Learned estimates of DFT results for materials that may not exist:

[ML-r2SCAN with hybrid band edges] Ge0.1Ti0.9O2–3C-SiC interface (remark: a learned potential made the glass; this method failed a lab check): conduction-edge offset (Ti0.9Ge0.1O2 relative to 3C-SiC) = 0.8 eV
[ML-r2SCAN with hybrid band edges] La0.9Ga0.1O1.5–4H-SiC interface (remark: a learned potential made the glass; this method failed a lab check): conduction-edge offset (La0.9Ga0.1O1.5 relative to 4H-SiC) = 0.2 eV
[ML-r2SCAN with hybrid band edges] Ca2Ga2O5–GaN interface (remark: a learned potential made the glass; this method failed a lab check): conduction-edge offset (Ca2Ga2O5 relative to GaN) = 0.9 eV
[ML-r2SCAN with hybrid band edges] SiCaO3–GaN interface (remark: a learned potential made the glass; this method failed a lab check): conduction-edge offset (SiCaO3 relative to GaN) = 2.8 eV
[ML-r2SCAN with hybrid band edges] amorphous Ba0.7Sc0.3O1.15 on monolayer MoS2 (remark: a learned potential made the glass; this method failed a lab check): conduction-edge offset (Ba0.7Sc0.3O1.15 relative to MoS2) = 3.2 eV
[ML-r2SCAN with hybrid band edges] Ti0.9P0.1O1.76N0.2–InGaAs2 interface (remark: a learned potential made the glass; this method failed a lab check): conduction-edge offset (Ti0.9P0.1O1.76N0.2 relative to InGaAs2) = 1.4 eV
[ML-r2SCAN with hybrid band edges] Al0.9Si0.1N1.03–Ga2AsSb interface (remark: a learned potential made the glass; this method failed a lab check): conduction-edge offset (Al0.9Si0.1N1.03 relative to Ga2AsSb) = 1.7 eV
[ML-r2SCAN with hybrid band edges] Sr0.7Zr0.3O1.3–4H-SiC interface (remark: a learned potential made the glass; this method failed a lab check): conduction-edge offset (Sr0.7Zr0.3O1.3 relative to 4H-SiC) = -0.2 eV
[ML-r2SCAN with hybrid band edges] Nd0.6Ge0.4O1.7–GaN interface (remark: a learned potential made the glass; this method failed a lab check; 4f levels left out): conduction-edge offset (Nd0.6Ge0.4O1.7 relative to GaN) = 1.5 eV
[ML-r2SCAN with hybrid band edges] Ge2Y2O7–single-layer MoSe2 interface (remark: a learned potential made the glass; this method failed a lab check): conduction-edge offset (Ge2Y2O7 relative to MoSe2) = 1.4 eV
[ML-r2SCAN with hybrid band edges] Zr0.6Al0.4N1.2–GaN interface (remark: a learned potential made the glass; this method failed a lab check): conduction-edge offset (Zr0.6Al0.4N1.2 relative to GaN) = 0.2 eV
[ML-r2SCAN with hybrid band edges] Hf0.4Ti0.6O2–4H-SiC interface (remark: a learned potential made the glass; this method failed a lab check): conduction-edge offset (Ti0.6Hf0.4O2 relative to 4H-SiC) = -0.1 eV